According to an ML model of the study of adsorption in HSE06+D4 (starting from r2SCAN's structures), the (010) facet of Sr2Ca3Si2N6 in Pna2_1 has a S adsorption energy (HSE06+D4) of -2.04 eV.
At the ML model of the study of adsorption in HSE06+D4 (starting from r2SCAN's structures) level, the (511) facet of Sc6Mg5Bi in Cmmm shows a ΔE_ads(CO) at the HSE06-D4 level of -3.22 eV.
According to ML-RPBE, the (010) facet of V2B3C in Cmcm has an adsorption energy of COOH calculated with the RPBE functional of -0.62 eV.
At the ML model of the study of adsorption in HSE06 (starting from r2SCAN's structures) level, the (100) surface of Zr4BC3 in Pm-3m shows a HSE06 adsorption energy of H of -1.18 eV.
According to ML-RPBE, the (110) surface of CuCrHfS4 in P2/m has an adsorption energy of CH3 calculated with the RPBE functional of 1.01 eV.
At the ML-BEEF-vdW, on RPBE's structures level, the (110) facet of Sr2YAu2 in P4/mbm shows a ΔE_ads of O* (DFT, BEEF-vdW) of -2.84 eV.
At the ML-RPBE level, the (100) facet of Li3Pd4Bi in Pmma shows a ΔE_O (RPBE) of -0.01 eV.
According to ML-DFT (r2SCAN), the (101) surface of Sr2CuO4 in I4/mmm has a DFT-r2SCAN adsorption energy of atomic nitrogen of 1.36 eV.
At the ML-DFT (r2SCAN) level, the (100) facet of V3FeGa2 in Cmmm shows a DFT-r2SCAN H2O adsorption energy of -0.79 eV.
At the ML-DFT (r2SCAN) level, the (100) facet of SrTiN2 in Pna2_1 shows a DFT-r2SCAN adsorption energy of atomic sulfur of -1.91 eV.
At the ML-BEEF-vdW, on RPBE's structures level, the (110) facet of ZnCd2Te3 in Cmc2_1 shows a ΔE_ads of S* (DFT, BEEF-vdW) of 0.66 eV.
At the ML-DFT (r2SCAN) level, the (11-23) facet of Sc8Te39W30 in R-3c shows a DFT-r2SCAN adsorption energy of atomic hydrogen of -0.33 eV.
At the ML-DFT (r2SCAN) level, the (001) facet of Mn4V3CuAs4 in P4/nmm shows a DFT-r2SCAN adsorption energy of atomic fluorine of -0.79 eV.
According to ML-RPBE, the (12-2) facet of AcLaY4N6 in P2_1/m has a ΔE_N (RPBE) of 0.55 eV.
At the ML-RPBE level, the (111) facet of InPtSi in C222_1 shows a ΔE_C (RPBE) of 3.28 eV.
At the ML-RPBE level, the (-111) surface of Zr3Mn2 in P-1 shows a ΔE_N (RPBE) of -2.47 eV.
At the ML-DFT (r2SCAN) level, the (010) surface of CaTiN2 in Cmce shows a DFT-r2SCAN NH3 adsorption energy of -0.87 eV.
According to ML-DFT (r2SCAN), the (211) facet of CaPt2Zn4 in P4_2/mnm has a DFT-r2SCAN OOH adsorption energy of 2.29 eV.
At the ML-RPBE level, the (10-1) surface of Li2AgSn2Te9As4 in P1 shows a ΔE_H (RPBE) of 0.14 eV.
At the ML model of the study of adsorption in HSE06+D4 (starting from r2SCAN+rVV10's structures) level, the (110) surface of Mg3InB2N5 in F-43m shows a S adsorption energy (HSE06+D4) of -1.09 eV.
According to ML-RPBE, the (10-10) facet of Ta3S4 in P6_3/m has an adsorption energy of OH calculated with the RPBE functional of -2.15 eV.
At the ML-DFT (r2SCAN) level, the (100) facet of BaCaGe in Pnma shows a DFT-r2SCAN NH2 adsorption energy of -0.81 eV.
According to an ML model of the study of adsorption in HSE06 (starting from r2SCAN's structures), the (001) facet of Tl2PSe2S4N in P-1 has an adsorption energy E_ads of CO calculated with the HSE06 hybrid functional of -0.05 eV.
According to ML-RPBE, the (001) surface of Mg4CaAl in P4/nmm has a ΔE_N (RPBE) of -0.83 eV.